Surrogate-model predictions

[ML-estimated r²SCAN+rVV10] I4/mmm Gd2BiO2(101) on P4/mmm TiAl(001): work per unit area to separate the interface into two free surfaces = 2.79 J/m2
[ML-estimated r²SCAN+rVV10] Pnma MoGe2(100) on I4/mmm HfH2(101): work per unit area to separate the interface into two free surfaces = 2.69 J/m2
[ML-estimated r²SCAN+rVV10] film of hexagonal CoSn(20-21) on hexagonal WC(11-20): work per unit area to separate the interface into two free surfaces = 3.41 J/m2
[ML-estimated r²SCAN+rVV10] film of tetragonal LaSF(001) on tetragonal AlInAs2(001) [zincblende (100)]: work per unit area to separate the interface into two free surfaces = 0.97 J/m2
[ML-estimated r²SCAN+rVV10] film of cubic Na(100) on tetragonal Mo3B2(201): work per unit area to separate the interface into two free surfaces = 1.41 J/m2
[ML-estimated r²SCAN+rVV10] Cmcm ZrSi(001) on P63/mmc Ti(0001): work per unit area to separate the interface into two free surfaces = 3.82 J/m2
[ML-estimated r²SCAN+rVV10] film of orthorhombic NbB(010) on orthorhombic MgSiN2(100) (remark: this method failed a lab check: work of separation): work per unit area to separate the interface into two free surfaces = 2.76 J/m2
[ML-estimated r²SCAN+rVV10] I4/mmm TiH2(112) on Cmce KO(010) (remark: this method failed a lab check: work of separation): work per unit area to separate the interface into two free surfaces = 1.73 J/m2